About these data: all values are estimated by a machine-learned model of the named method and are neither calculated nor measured. Some random noise has been added.

In the case of the 1NN complex of one Au atom in place of a host B atom with the Mn interstitial in cubic BN, the pair stabilization energy (energy saved by combining two neutral defects into a neutral complex) from estimated HSE06 is 4.09 eV.
The estimated HSE06 pair binding strength (energy by which the neutral pair lies below its separate neutral constituents) for a single Zn interstitial and the Ag_i defect on neighbouring sites in rhombohedral LaAlO3 is 0.48 eV.
The estimated HSE06 pair binding energy for the nearest-neighbour pair of Li at an interstitial site and Se on the C sublattice in C (remark: all defects neutral) is 0.8 eV.
Going by estimated HSE06, the defect-defect binding energy for one H atom in place of a host O atom adjacent to substitutional Au on the Ge site in GeO2 (P42/mnm) (remark: all defects neutral) should be 1.6 eV.
In this work, the binding energy (cost of moving the two defects far apart, all species neutral) for one Pd atom in place of a host Ga atom directly beside a single Ga vacancy in wurtzite GaN at the estimated HSE06 level is 0.58 eV.
The estimated HSE06 prediction for the pair binding energy of a pair of adjacent defects in fluorite CaF2 comprising P substituting for Ca and interstitial N (remark: all defects neutral) is 5.5 eV.
The estimated HSE06 result for the neutral binding energy (referenced to the two isolated neutral defects, positive if pairing is favoured) of a defect pair in BN (P63/mmc) with one Ag atom in place of a host B atom next to the Ag_i defect is 5.35 eV.
What does estimated HSE06 give for the association energy (energy released on pairing, with all species neutral) of substitutional Sc on the Al site with Br at a site normally held by N as its nearest neighbour in AlN (P63mc)? about 0.54 eV.
The table lists the estimated HSE06 binding energy (separated minus paired, all defects neutral) for interstitial Al next to the Cu interstitial in HfZrO4 (Pc) as about 0.04 eV.
For one Ta atom in an interstitial position immediately neighbouring the Si_N substitutional defect in AlN, estimated HSE06 gives the binding energy (drop in energy from two distant neutral defects to one neutral pair) as about 5.9 eV.
The estimated HSE06 prediction for the binding energy (energy released when two neutral defects form a neutral pair) of Cu2O with one Ta atom in an interstitial position sitting right next to substitutional As on the O site is 0.54 eV.
Estimated HSE06 puts the neutral binding energy (referenced to the two isolated neutral defects, positive if pairing is favoured) for the 1NN complex of Al substituting for Cd with the Cd vacancy in CdTe (F-43m) at 1.5 eV.
Estimated neutral binding energy (referenced to the two isolated neutral defects, positive if pairing is favoured) for one Ga atom in place of a host In atom paired with an interstitial Pd atom at nearest-neighbour distance in zinc-blende InP (estimated HSE06): 0.4 eV.
The pair binding energy (energy of the isolated neutral defects minus that of the neutral pair) for the S interstitial immediately neighbouring Mn substituting for Zn in wurtzite ZnO, according to estimated HSE06, is 2.7 eV.
For the defect-pair binding energy for the Cd-on-Ga substitution and an extra Mo atom between lattice sites in adjacent positions in the GaP (F-43m) lattice (remark: all defects neutral), the estimated HSE06 value is 2.2 eV.
Here the pair binding energy for the first-neighbour pair formed by the Zn monovacancy and the Ta-on-Zn substitution in zinc-blende ZnSe (remark: all defects neutral) is given by estimated HSE06 as 3.6 eV.
The estimated HSE06 pairwise binding energy for one As atom in place of a host O atom next to a single Pt atom replacing Ce in CeO2 (Fm-3m) (remark: all defects neutral) is about 3.92 eV.
